Estimates for ideal, clean interfaces

Calculations on Cmcm Hf3AlN(001) on Cmcm V2B3(010) with ML-estimated r2SCAN+rVV10 yield a work of interfacial separation of 4.7 J m⁻².